Predictions of a model fitted to DFT.

Ba2SnS4 (space group #139), (101) surface plane, from the bulk band edges by ML-r2SCAN+rVV10 => valence band maximum below the vacuum level 5.05 eV